Estimated by a model fitted to DFT

crystal; symmetry; case; functional; result
cubic In₂O₃; -; vacancy-copper pair (VIn–CuIn); surrogate DFT-HSE06; association energy for Cu_In⁻¹ + V_In⁰ → (Cu_In-V_In)⁻¹ (isolated defects minus complex) 1.12 eV
m-HfO₂; -; nitrogen-phosphorus pair (Nᵢ–P_Hf); ML-estimated DFT-HSE06; association energy for P_Hf⁺¹ + Nᵢ⁺³ + 2 h⁺ → (P_Hf-Nᵢ)⁺⁶ (isolated defects minus complex) 1.62 eV
4H-SiC; #186; chlorine-beryllium pair (Clᵢ–Be_Si); ML-estimated DFT-HSE06; association energy for Be_Si⁻¹ + Clᵢ⁺¹ → (Be_Si-Clᵢ)⁰ (isolated defects minus complex) 2.26 eV
hexagonal La2O3; P-3m1; Mo on La's site next to a vacancy of O; surrogate DFT-HSE06; association energy for Mo_La⁺¹ + V_O⁺¹ → (Mo_La-V_O)⁺² (isolated defects minus complex) 0.37 eV
hexagonal GaN; -; cobalt-vacancy pair (Coᵢ–V_N); ML-predicted DFT-HSE06; association energy for V_N⁺¹ + Coᵢ⁺¹ → (V_N-Coᵢ)⁺² (isolated defects minus complex) 0.38 eV
cubic Y2O3; Ia-3; Cl on O's site next to Sb on Y's site; ML-DFT-HSE06; association energy for Cl_O⁻¹ + Sb_Y⁻² → (Cl_O-Sb_Y)⁻³ (isolated defects minus complex) 1.49 eV
wurtzite AlN; #186; hydrogen-gallium pair (Hᵢ–Ga_N); estimated DFT-HSE06; association energy for EF at midgap (isolated defects minus complex) 1.21 eV
monoclinic ZrO₂; -; zinc-indium pair (ZnZr–InZr); ML-predicted DFT-HSE06; association energy for In_Zr⁻¹ + Zn_Zr⁰ → (In_Zr-Zn_Zr)⁻¹ (isolated defects minus complex) 0.64 eV
monoclinic Ga₂O₃; -; oxygen-beryllium pair (Oᵢ–Be_Ga); ML-estimated DFT-HSE06; association energy for Be_Ga⁺¹ + Oᵢ⁺¹ → (Be_Ga-Oᵢ)⁺² (isolated defects minus complex) 1.12 eV
N2 O1 Si2; #36; hydrogen-zirconium pair (Hᵢ–Zr_Si); ML-predicted DFT-HSE06; association energy for neutral defects (isolated defects minus complex) 0.6 eV
molybdenite (MoS₂); #194; scandium-rhenium pair (ScMo–ReMo); ML-predicted DFT-HSE06; association energy for Re_Mo⁺¹ + Sc_Mo⁻¹ → (Re_Mo-Sc_Mo)⁰ (isolated defects minus complex) 0.48 eV
2H-WS2; P63/mmc; interstitial Cu next to interstitial H; surrogate DFT-HSE06; association energy for EF at the VBM (isolated defects minus complex) -0.27 eV